Estimates for ideal, clean interfaces

Calculations on R-3m Pt2Te3(0001) on Fm-3m CaO(100) with ML-estimated r2SCAN+rVV10 (remark: this method failed a lab check: work of separation) yield a work of separation of 0.4 J/m².
Calculations on I41/amd YSi2(101) on R-3m LiRhO2(10-14) with ML-estimated r2SCAN+rVV10 (remark: this method failed a lab check: work of separation) yield a work of separation of 2.77 J/m².
With ML-estimated r2SCAN+rVV10, we obtain for Cmcm NbB(010) on Im-3m Na(100) a work of separation of 1.08 J/m².
Calculations on Ba4Sb2O(101) grown on rubidium sulfide (111) with ML-estimated r2SCAN+rVV10 yield a work of separation of 0.5 J/m².
Calculations on lead(100) grown on NbIr(101) with ML-estimated r2SCAN+rVV10 yield a work of separation of 2.12 J/m².
With ML-estimated r2SCAN+rVV10, we obtain for lead(100) grown on Na4OI2(001) (remark: this method failed a lab check: work of separation) a work of separation of 0.26 J/m².
With ML-estimated r2SCAN+rVV10, we obtain for pentamolybdenum trisilicide (110) grown on Y4C5(010) a work of separation of 3.62 J/m².
Calculations on YGa2(10-11) grown on tin sesquisulfide (001) with ML-estimated r2SCAN+rVV10 (remark: this method failed a lab check: work of separation) yield a work of separation of 1.18 J/m².